Estimates, from a fitted model

# ML-estimated room-temperature thermal conductivity [W m⁻¹ K⁻¹]; ML-estimated Debye temperature Θ_D [K]
Hg<sub>2</sub>SbO<sub>3</sub>F: 0.84 161
K4CrTc2I15: 0.51 107
Bi<sub>3</sub>Fe<sub>2</sub>PrBa<sub>2</sub>P<sub>2</sub>: 1.06 196
NdIO: 2.86 203
OBr: 2.15 139
Te<sub>0.1</sub>S<sub>0.9</sub>: 1.32 179
TiNdPr<sub>2</sub>HO<sub>7</sub>: 1.41 406
Sr<sub>0.75</sub>Cd<sub>0.25</sub>CoO<sub>2.5</sub>: 2.51 373
Cs2IrO3: 1.48 180
Si<sub>2</sub>SnO<sub>6</sub>: 9.3 567
P-1 AlGe<sub>0.08</sub>HO<sub>6</sub>Si<sub>1.92</sub>: 4.45 628
MnNbS3: 3.61 306
W<sub>2</sub>Eu<sub>2</sub>O<sub>7</sub>: 2.76 360
Fd-3m Rh<sub>2</sub>MgSe<sub>4</sub>: 3.76 242
Li<sub>9</sub>GaS<sub>6</sub>: 3.46 452
AlBa<sub>3</sub>Sb<sub>3</sub>: 0.84 182
Ti<sub>6</sub>Tm<sub>2</sub>Ce<sub>2</sub>O<sub>19</sub>: 2.33 503
ErCa<sub>4</sub>B<sub>3</sub>Se<sub>10</sub>: 1.03 229
Eu3TaO7: 1.91 383
KTlSnSe4: 0.57 139
CeOBSe<sub>2</sub>: 1.88 221
Ba<sub>0.0605</sub>Mg<sub>0.984</sub>Ca<sub>0.9475</sub>Mn<sub>0.003</sub>Al<sub>0.005</sub>C<sub>2</sub>O<sub>6</sub>: 4.91 561
Mg<sub>0.25</sub>Zn<sub>0.75</sub>SiN<sub>2</sub>La<sub>0.02</sub>O<sub>0.03</sub>: 8.6 726
Ag<sub>9</sub>NaTe<sub>5</sub>: 0.216 139
Fm-3m Zr<sub>2</sub>Dy<sub>2</sub>O<sub>7</sub>: 1.95 515
In<sub>1.59</sub>Co<sub>0.41</sub>CuS<sub>4</sub>: 1.95 281
Mg0.9Sr0.1Sb: 1.63 240
IrZnSe<sub>3</sub>: 2.78 231
Pd<sub>0.1</sub>Ir<sub>0.9</sub>: 100 378
CrP3: 9.0 569
GaP<sub>0.9</sub>Sb<sub>0.1</sub>: 23.0 413
Fe0.95As2Ru0.05: 9.0 508